Task: estimate the ML-DFT-r2SCAN result for Ca<sub>3</sub>Ga<sub>3</sub>Ni [C2/m].
Answer: formation energy per atom -0.5 eV atom⁻¹

Task: estimate the ML-DFT-HSE06 result for AgCd<sub>2</sub>O<sub>8</sub>P<sub>2</sub> [P2<sub>1</sub>/c].
Answer: predicted bandgap energy 2.1 eV

Q: What does ML-DFT-r2SCAN give for Mg<sub>2</sub>Pd<sub>5</sub>Y [I4/mmm]?
A: The shear modulus is 51 GPa.

Task: estimate the ML-r2SCAN+rVV10 result for Pb (001) bonded to TiSi (001) (remark: this method failed a lab check).
Answer: work of interfacial separation per unit area 1.3 J m-2